These notes report only estimates from a machine-learned model of what the named methods would give, not calculations or measurements. Some random noise has been added.

As for a single Au interstitial at the CaPb₃/Si(001) interface (remark: an idealized interface), the dopant segregation energy (positive if the dopant prefers the semiconductor interior to every interface site) with ML-estimated r2SCAN meta-GGA comes out at -3.8 eV.
Going by ML-estimated r2SCAN meta-GGA, the interfacial work of separation (both surfaces relaxed, impurity retained by the one that binds it more strongly) for Ru(0001) in contact with BaO-terminated BaZrO₃(001) (cubic perovskite structure) across an interface containing an amount of Al equivalent to 2/3 ML (remark: not checked against measurements) should be about 0.7 J/m².
Based on ML-estimated r2SCAN+rVV10, the interfacial work of separation for the Bi(0001)/SiO₂(110) (rutile structure) interface with F impurities at 1.1e15 cm⁻² (remark: this method failed a lab check: a work of adhesion's change between two substrates) is estimated at about 1.1 J/m².
The ML-estimated r2SCAN meta-GGA prediction for the work of separation of Ru(0001) in contact with HfO₂(1̄11) (baddeleyite structure) across an interface containing 11.5 atoms of S per square nanometre (remark: not checked against measurements) is 0.09 J/m².
For substitutional B on the Si site at the interface of Re on Si(111) (remark: an idealized interface), the segregation energy (negative when the best interface site is more stable than a site inside the semiconductor) at the ML-estimated r2SCAN meta-GGA level of theory is -0.9 eV.
For a system consisting of substitutional C at the interface of Si(001) with an overlayer of RhGe (MnP type) (remark: an idealized interface), the ML-estimated r2SCAN meta-GGA interface segregation energy (referenced to the dopant inside the semiconductor, negative if the best interface site attracts it) is about -0.77 eV.
If ML-estimated HSE06 hybrid DFT is used for a vacancy of O next to W on La's site in hexagonal La2O3 (P-3m1), the resulting binding energy Eb (isolated defects minus complex) for neutral pair from neutral constituents is -0.03 eV.
At the ML-estimated r2SCAN meta-GGA level, the segregation energy (dopant energy at the best interface site minus that inside the semiconductor) for one Sb atom in place of a host Ge atom at the interface of HfSi on Ge(110) (remark: an idealized interface) is -1.30 eV.
System: the Cr_Si-Pd_i complex in zinc-blende GeSi (ordered alloy); functional: ML-estimated HSE06 hybrid DFT; binding energy (energy cost of separating the pair) for neutral defects: 1.46 eV.
The ML-estimated r2SCAN+rVV10 data give the relaxed separation work for a layer of Sb(0001) on a substrate of CoSi₂(110) (fluorite structure) with a sheet density of 6.7e14 C atoms per cm² sandwiched between them (remark: this method has passed no lab check, and failed one on pairs that react) as about 0.5 J/m².
Evaluating the total complex binding energy (summed formation energies of the neutral constituents minus that of the neutral cluster) for a vacant site bordered by two Zn and two Sb in substitutional positions in diamond cubic Si (Fd-3m) with ML-estimated HSE06 hybrid DFT gives about 7.2 eV.
Density functional theory with ML-estimated r2SCAN meta-GGA puts the minimum segregation energy (interface minus semiconductor interior, at the most favourable site) for As substituting for Ge sitting between the RhSi film and the Ge(001) surface (remark: an idealized interface) at -1.0 eV.
Within ML-estimated r2SCAN meta-GGA, the best-site segregation energy for the Te_Si substitutional defect at the interface between Ta₅Si₃ and SiGe(001) (remark: an idealized interface) comes to about -2.27 eV.
Method: ML-estimated r2SCAN meta-GGA; property: interfacial work of separation; structure: Cr(110) in contact with NbB(111) (CrB structure) across an interface containing an amount of B equivalent to 0.80 ML (remark: not checked against measurements); value: 4.9 J/m².
At the ML-estimated HSE06 hybrid DFT level, the pairing energy for neutral pair from neutral constituents (energy released on pairing) for an O vacancy neighboring Hf replacing Ti in anatase (titania) is about -0.4 eV.
